Surrogate-model predictions

## bixbyite In2O3, (S_O + Sc_In) complex
ML-HSE results
binding energy for S_O^{+2} + Sc_In^{0} -> (S_O-Sc_In)^{+2} (positive means attraction): 0.31 eV

## α-quartz SiO2 (space group P3221), Se on O's site next to interstitial Li
ML-estimated HSE results
binding energy for Se_O^{0} + Li_i^{+1} -> (Se_O-Li_i)^{+1} (positive means attraction): -0.01 eV